These calculated values have been blurred a little, so none is exact

- IGZO [P2/m, #10], vacancy-N pair (V_In–N_O), an ordered alloy: approximate hybrid DFT (HSE06) (remark: the host may rearrange around v_In(0)) binding energy (isolated defects minus complex) for (N_O-V_In)⁰ formed from N_O⁰ + V_In⁰ 3.33 eV
- zinc-blende gallium antimonide, He_i migration, neutral: approximate DFT (r2SCAN) migration energy (E_m) for three-dimensional transport 0.59 eV